Approximate values: calculated results with some random noise added.

The approximate DFT-r2SCAN result for the energy of the highest saddle point for an impurity jump of C migration by the vacancy mechanism in SnO (P4/nmm, tetragonal, on O's site, paired with a vacancy of O, charge 0) is 1.17 eV.
The entry for N migration by the vacancy mechanism in HfO2 (Pca21, polar orthorhombic, on O's site, paired with a vacancy of O, charge -1) (remark: The program warned of excitonic_instability at the lowest form or on the highest hop, so an electronic state may not be the lowest; At the highest saddle the closed shell isn't the lowest electronic state; If the spin changes on the way, to 2 unpaired electrons, the barrier in HSE06 could be as low as 3.03 eV) records the approximate DFT-HSE06 energy of the highest saddle point for an impurity jump as 3.31 eV.
System: v_N-mediated O_N diffusion in boron nitride (No. 216, zinc-blende, q=+2) (remark: The guest and the vacancy have formal charges of one sign, so they may repel, and be kept together only by the definition); functional: approximate DFT-r2SCAN; energy of the highest saddle point for an impurity jump: 5.3 eV.
For v_Ti-mediated Hf_Ti diffusion in titania (No. 141, anatase, q=-4) (remark: The r2SCAN search in 216 sites also met a path whose top is at only about 2.3 eV), the energy of the highest saddle point for an impurity jump at the approximate DFT-HSE06 level of theory is about 2.8 eV.
Within the approximate DFT-r2SCAN approximation, the energy of the highest saddle point for an impurity jump for v_In-mediated Si_In diffusion in indium(III) oxide (No. 206, bixbyite, q=-2) takes the value 2.49 eV.
Using approximate DFT-HSE06, we find that the energy of the highest saddle point for an impurity jump for v_C-mediated N_C diffusion in silicon carbide (No. 216, 3C, q=+2, unpaired electrons: 1) is about 4.24 eV.
With the approximate DFT-HSE06 functional, the energy of the highest saddle point for an impurity jump for v_Zr-mediated Sc_Zr diffusion in zirconium dioxide (No. 14, monoclinic, q=-5) (remark: The guest and the vacancy have formal charges of one sign, so they may repel, and be kept together only by the definition) works out to 2.2 eV.
Here the energy of the highest saddle point for an impurity jump for v_O-mediated N_O diffusion in germania (No. 136, rutile, q=+1) is given by approximate DFT-r2SCAN as about 2.75 eV.
With approximate DFT-r2SCAN, the energy of the highest saddle point for an impurity jump for Fe migration by the vacancy mechanism in Sc2O3 (Ia-3, bixbyite, on Sc's site, paired with a vacancy of Sc, charge -3, unpaired electrons: 5) is about 1.52 eV.
Using approximate DFT-HSE06, we find that the energy of the highest saddle point for an impurity jump for C migration by the vacancy mechanism in SiO2 (P3221, α-quartz, on O's site, paired with a vacancy of O, charge -2) (remark: The r2SCAN search in the smaller supercell gave a path whose top lies 0.4 eV above this path's highest saddle in that same cell; In r2SCAN a form with the empty site further from the guest, or the host further rearranged, lies up to 0.8 eV below the lowest compact form; The r2SCAN search in 72 sites also met a path whose top is at only about 4.2 eV; The lowest form's or the saddle's largest moves, in the smaller cell and then in HSE06, add up to over 0.8 Å, so HSE06's value is less sure) is about 4.7 eV.
The predicted energy of the highest saddle point for an impurity jump for v_Si-mediated S_Si diffusion in silicon (No. 227, diamond-cubic, q=+1, unpaired electrons: 1) (remark: The lowest form's or the saddle's largest moves, in the smaller cell and then in HSE06, add up to over 0.8 Å, so HSE06's value is less sure), using approximate DFT-HSE06, is 1.8 eV.
For v_Zn-mediated Mg_Zn diffusion in zinc telluride (No. 216, zinc-blende, q=-2), the approximate DFT-HSE06 energy of the highest saddle point for an impurity jump is 0.42 eV.
Within the approximate DFT-HSE06 approximation, the energy of the highest saddle point for an impurity jump for v_Al-mediated Be_Al diffusion in aluminum oxide (No. 12, θ-phase, q=-4) (remark: The guest and the vacancy have formal charges of one sign, so they may repel, and be kept together only by the definition) takes the value about 1.4 eV.
Applied to v_Zn-mediated Ga_Zn diffusion in zinc sulphide (No. 216, zinc-blende, q=-1), approximate DFT-HSE06 gives the energy of the highest saddle point for an impurity jump as 1.71 eV.
In the approximate DFT-r2SCAN description of v_Ni-mediated Si_Ni diffusion in nickel (No. 225, fcc), the energy of the highest saddle point for an impurity jump is 0.7 eV.
